Surrogate-model predictions (not calculations):

We ran ML-r²SCAN+rVV10 on cubic Fe (110)/tetragonal CuInS$_2$ (101) (remark: this method failed a lab check) and found that its separation work is 2.25 J/m^2.